Estimates for ideal, clean interfaces

Within estimated r2SCAN+rVV10, I4/mmm TiAl3(001) on P-6m2 ZrTe(11-20) is found to have a work of separation of 2.22 J/m².

rhombohedral Ni3S2(01-12) on top of tetragonal InGaP2(112) [zincblende (110)] was studied in estimated r2SCAN+rVV10 (remark: this method failed a lab check: work of separation), where its work of separation equals 1.83 J/m².

Within estimated r2SCAN+rVV10, P3221 SiO2(10-11) on P3121 GeO2(10-11) is found to have a work of separation of 3.43 J/m².

Within estimated r2SCAN+rVV10, cubic LaRh2(100) on top of trigonal Sb2Te(0001) is found to have a work of separation of 2.15 J/m².